Estimated by a model fitted to DFT

rutile (titanium(IV) oxide), complex formed by aluminum incorporated on the titanium sublattice and an iron interstitial defect (Al(Ti)–Fe(i)) / ML-predicted hybrid DFT (HSE06) / pairing energy for neutral defects (positive means attraction) 3.09 eV
hafnium zirconate (No. 7), complex formed by a beryllium interstitial defect and the oxygen self-interstitial (Be(i)–O(i)), ordered alloy structure / ML-estimated hybrid DFT (HSE06) (remark: shallow levels aren't counted) / transition level ε(0/2−) measured from the VBM 4.74 eV
elemental silicon, complex formed by gold at a substitutional site and gold at a substitutional site (Au(Si)–Au(Si)) / ML-hybrid DFT (HSE06) (remark: shallow levels aren't counted) / transition level ε(0/−) measured from the VBM 0.67 eV
bixbyite indium sesquioxide (No. 206), complex formed by sulfur incorporated on the oxygen sublattice and an oxygen-site vacancy (S(O)–V(O)) / ML-estimated hybrid DFT (HSE06) / pairing energy for neutral defects (positive means attraction) 0.46 eV
corundum (aluminium oxide), complex formed by an aluminum-site vacancy and a potassium interstitial defect (V(Al)–K(i)) / ML-hybrid DFT (HSE06) / pairing energy for EF at the VBM (positive means attraction) 0.64 eV
SiC (F-43m), Hf migration by the vacancy mechanism, 3C, on Si's site, paired with a vacancy of Si, charge +1 / ML-predicted hybrid DFT (HSE06) / migration barrier 5.84 eV
rutile germanium oxide, Pd(i) migration, net charge 0 / ML-estimated hybrid DFT (HSE06) / migration barrier 0.35 eV
gallium mononitride, Zn(i) migration, net charge 0 / estimated DFT (r2SCAN) / migration barrier 0.79 eV
InGaZnO4 (P2/m), Ag on In's site next to S on O's site, an ordered alloy / ML-estimated hybrid DFT (HSE06) (remark: shallow levels aren't counted) / transition level ε(4+/2+) measured from the VBM 0.7 eV
beta-trisilicon tetranitride, complex formed by a silicon antisite on the nitrogen site and zinc incorporated on the silicon sublattice (Si(N)–Zn(Si)) / ML-predicted hybrid DFT (HSE06) (remark: shallow levels aren't counted) / transition level ε(2+/+) measured from the VBM 1.48 eV
2H-WSe2 (P63/mmc), I on Se's site next to Zr on W's site / estimated hybrid DFT (HSE06) / pairing energy for EF at the CBM (positive means attraction) 1.06 eV
tetragonal tin(II) oxide, diffusion of oxygen-site carbon via oxygen vacancies, net charge 0 / estimated DFT (r2SCAN) / migration barrier 1.56 eV